Learned estimates of DFT results for possibly hypothetical materials.

| compound | space group | case | theory | remark | (0/-) CTL above the VBM [eV] |
|---|---|---|---|---|---|
| palladium disulfide | No. 166 | S vacancy defect | ML-HSE06 | further charges may be stable | 0.8 |